# Predictions of a model fitted to DFT for known or invented materials (not first-principles results)

At the ML-r2SCAN+rVV10 level, P-6m2 WN(10-10) on P-4m2 HgCdTe2(112) [zincblende (110)] (remark: this method failed a lab check) shows a work of separation of 0.38 J/m².
According to ML-r2SCAN+rVV10, Pnma LaYO3(100) on a P-31m Ta2N(10-10) substrate (remark: this method failed a lab check) has a work of separation of 2.53 J/m².